We used a machine-learned model to estimate what the named method would give for every value below; these are not calculations or measurements. Some random noise has been added.

Modelling the Te-on-Si substitution located at the SiGe (100)/Ti (hcp) boundary (remark: an idealized interface) with surrogate r2SCAN meta-GGA, one finds that the dopant segregation energy (positive if the dopant prefers the semiconductor interior to every interface site) is -2.38 eV.
The surrogate HSE06 hybrid DFT functional places the complex binding energy (neutral defects, isolated defects minus complex) for the complex formed by a substitutional Cr atom and a Zn interstitial defect in Ge at about 2.39 eV.
For the Eb for neutral pair from neutral constituents (energy released on pairing) of the (Fe_{i}–S_{i}) defect complex in indium phosphide, surrogate HSE06 hybrid DFT yields 1.9 eV.
In surrogate HSE06 hybrid DFT, the binding energy (positive if they attract) (between neutral defects) associated with the nitrogen–yttrium complex (N_O–Y_Si) in zircon (ZrSiO4) is 1.2 eV.
Density functional theory with surrogate HSE06 hybrid DFT puts the association energy for neutral pair from neutral constituents (positive means attraction) for the magnesium-sulfur pair (Mg_Si–S_Si) in zinc-blende Si0.5Ge0.5 (compositionally ordered alloy) at 1.63 eV.
With surrogate r2SCAN meta-GGA, the relaxed work of separation (cost per unit area of detaching the film, with the impurity on the more favourable face) for W (110) bonded to TiC (001) with S impurities at 1.3e15 cm⁻² in between (remark: not checked against measurements) is 1.13 J m-2.
If you need the interface segregation energy (referenced to the dopant inside the semiconductor, negative if the best interface site attracts it) for a substitutional Al atom at an interface site in the Ta2Si/Si (100) stack (remark: an idealized interface), surrogate r2SCAN meta-GGA gives -1.3 eV.
